Crystal, Space group, Case, Functional, Specific surface energy [J m⁻²]
NiCoTe₂ (112), P-4m2, -, ML-r2SCAN+rVV10, 0.57
Mg₃B₂₂N₄ (01-1), P1, -, ML-r²SCAN, 2.56
YIr₅Si₂ (001), Immm, -, ML-r2SCAN+rVV10, 2.37
Sr8Al4FeCu3O20, I-4, (102) surface, ML-r²SCAN, 1.27
CrFePd₂Al₂ (100), C2/m, -, ML-PBEsol, 1.89
ZrSi3, R-3m, (11-20) surface, ML-r²SCAN, 1.25
ReNa₂As₂ (01-12), P-3m1, -, ML-r²SCAN, 0.33
ScCuSi2, Cmcm, (110) surface, ML-r²SCAN, 1.15